Q: What does an ML model of the study of a defect (r²SCAN, against HSE06's band edges) give for Sb(Se) in Cu₃POSe₃ [#8] (remark: further charges may be stable)?
A: The defect formation energy E_f (E_F at midgap, most favorable chemical potentials) is 1.71 eV.

Q: What does ML-r²SCAN+rVV10 with HSE06 band edges give for Sn(Sb) in antimony(III) telluride (Sb₂Te₃) [#62] (under the most favorable growth conditions for the defect) (remark: further charges may be stable)?
A: The formation energy with the Fermi level at midgap is 0.12 eV.

Task: estimate the ML-r²SCAN with HSE06 band edges result for V(O) in Ba₈Sn₃Sb₄O₂₄ [#65] (under the most favorable growth conditions for the defect) (remark: further charges may be stable).
Answer: formation energy with the Fermi level at midgap -0.41 eV

Q: What does ML-r²SCAN with HSE06 band edges give for V(Cd) in cadmium germanium arsenide (CdGeAs₂) [#122] (under the most favorable growth conditions for the defect) (remark: further charges may be stable)?
A: The formation energy with the Fermi level at midgap is 1.48 eV.